Approximate values: calculated results with some random noise added.

The approximate DFT-r2SCAN result for the migration barrier for 3D percolation of Se migration by the vacancy mechanism in ZnS (F-43m, zinc-blende, on S's site, paired with a vacancy of S, charge 0) (remark: The r2SCAN search in 64 sites also met a path whose top is at only about 2.9 eV; The lowest form's or the saddle's largest moves, in the smaller cell and then in HSE06, add up to over 0.8 Å, so HSE06's value is less sure) is 3.26 eV.
Result for diffusion of interstitial vanadium in tetragonal SnO (+2 charge state, unpaired electrons: 3), approximate DFT-r2SCAN level, 3D migration energy E_m (upper bound): about 1.92 eV.
Next is gallium in palladium at 650 K, where approximate DFT-r2SCAN puts the most negative segregation energy at about -0.4 eV.
Question: For Be_Al or Be_In at the In0.5Al0.5As/InP(001) interface (1.43×10¹⁴ cm⁻²), what is the interfacial segregation energy relative to bulk In0.5Al0.5As in approximate DFT-r2SCAN? Answer: -0.03 eV.
Method: approximate r2SCAN (Ansatz, on a learned potential's structure, mesh ang: 32); property: segregation energy per defect; structure: a Σ13(510) grain boundary in Cu (second structure) with S at interstitial site 2; value: about -1.04 eV.
In the approximate DFT-r2SCAN description of Na as an interstitial at the interface of Ge on Si0.25Ge0.75(001) (1.59×10¹⁴ per cm²) (remark: the alloy is an ordered stand-in), the interfacial segregation energy relative to bulk Si0.25Ge0.75 is about 0.05 eV.
For reference, the approximate DFT-r2SCAN highest saddle-point energy for solute jumps for N migration by the vacancy mechanism in SiC (F-43m, 3C, on Si's site, paired with a vacancy of Si, charge -1, unpaired electrons: 2) is 6.1 eV.
Applied to vacancy-assisted diffusion of substitutional phosphorus on arsenic sites in zinc-blende BAs (+1 charge state) (remark: r2SCAN's barrier changed by +0.53 eV from the smaller supercell to the larger, so it may not be converged in the cell's size; The final single points moved r2SCAN's barrier by -0.16 eV, so it depends on the k-points, or on which electronic state a run finds; In r2SCAN the search met a form with two or more host atoms on other elements' sites, 4.3 eV under the path's top; In r2SCAN a state with 2 unpaired electrons is lower at the lowest form or the saddle, and no path was calculated in it), approximate DFT-r2SCAN gives the migration barrier for 3D percolation as 5.43 eV.
For the Σ11(113) boundary of rhodium with O solute in interstice 1, the segregation energy per defect expected from approximate HSE06 (VASP, on a learned potential's structure, coarse mesh) is about -0.69 eV.
System: vacancy-assisted diffusion of substitutional arsenic on phosphorus sites in zinc-blende InP (+1 charge state); functional: approximate DFT-r2SCAN; highest saddle-point energy for solute jumps: 1.9 eV.
The approximate DFT-r2SCAN value of the acceptor ionization energy (-/0) for O on N's site next to interstitial O in beta-Si3N4 (P63/m) is 0.5 eV.
For 1L-WSTe/1L-PdSe2, the CBM of the top layer relative to the bottom layer at the approximate r2SCAN+rVV10 with HSE06 band edges level of theory is about 1.20 eV.
